# Values estimated by a neural network for materials that may not exist

According to ML-r2SCAN, tetragonal B2Co5Ge (I4/mcm) has a resistivity scaling figure of merit ρλ for the best axis of 14 ×10⁻¹⁶ Ω m².

At the ML-r2SCAN+rVV10 level, hexagonal Ba2LaPdSe2 (P-6m2) shows an absorptive part ε2 of the complex permittivity for 633 nm light of 4.